Estimates for ideal, clean interfaces

crystal & theory & remark & W_sep [J/m2] \\
\hline
rosiaite-type PbSb₂O₆(10-12)/Ruddlesden-Popper Ca₃Ti₂O₇(100) junction & ML-predicted r2SCAN+rVV10 & - & 1.31 \\
trigonal GeO₂(10-10)/rhombohedral Ga₂O₃(0001) junction & ML-predicted r2SCAN+rVV10 & - & 1.61 \\
Al(001) on a Pd₂Si(0001) substrate & ML-predicted r2SCAN+rVV10 & this method has passed no lab check, and failed one on pairs that react & 3.1 \\
tetragonal CoSn₂(100)/hexagonal GaN(10-10) junction & ML-predicted r2SCAN+rVV10 & this method failed a lab check: work of separation & 1.23 \\
hexagonal MoTe₂(0001)/cubic RbCaF₃(110) junction & ML-predicted r2SCAN+rVV10 & - & 0.24 \\
hexagonal Na₃As(0001)/cubic RbH(100) junction & ML-predicted r2SCAN+rVV10 & - & 0.4 \\
P213 PtAl(110) on Pna21 MgGeN2(100) & ML-predicted r2SCAN+rVV10 & this method failed a lab check: work of separation & 2.28 \\
bcc V(110)/tetragonal MgF₂(100) junction & ML-predicted r2SCAN+rVV10 & this method failed a lab check: work of separation & 0.82 \\